# Neural-network predictions for possibly hypothetical materials (not simulated directly)

When the (101) Cd2GeO4 surface (No. 55) is calculated with ML-r²SCAN+rVV10, the IP is 6.1 eV.